Neural-network predictions for real and hypothetical materials

KTa0.75Sb0.25O3/KTa0.5Sb0.5O3 on LSAT(001) by an ML model of a dielectric-dependent hybrid + SOC (remark: this method failed a lab check) -> CBO (second layer − the first layer) 1.06 eV
BaHf0.5Ti0.5O3/BaHf0.5Sn0.5O3 on PbZr0.25Ti0.75O3(001) by an ML model of a dielectric-dependent hybrid + SOC (remark: this method failed a lab check) -> CBO (second layer − the first layer) 2.23 eV
SrHfO₃/Sr₀.₅Pb₀.₅Zr₀.₅Hf₀.₅O₃, (001) orientation, at the in-plane lattice constant of KTa₀.₇₅Sb₀.₂₅O₃ by an ML model of a dielectric-dependent hybrid + SOC (remark: this method failed a lab check) -> CBO (second layer − the first layer) -1.03 eV
β-Al₀.₇₅In₀.₅Ga₀.₇₅O₃/β-(AlₓGa₁₋ₓ)₂O₃ (x = 0.625), (2̄01) orientation, at the in-plane lattice constant of β-AlGaO₃ by an ML model of a dielectric-dependent hybrid + SOC (remark: this method failed a lab check) -> CBO (second layer − the first layer) 1.01 eV